ZnSrBaF6 in P-31c / ML-r²SCAN / effective mass of holes 14 m_0
AgYCaSe3 in P21/m, Vac_Ca^0, at the Ca-rich extreme / ML-r²SCAN / formation energy 5.3 eV